Q: What does ML-r2SCAN+rVV10 give for Ga25Mg44Sb7Si24 metallic glass (remark: a learned potential made the glass)?
A: The energy of formation is 0.0 eV per atom.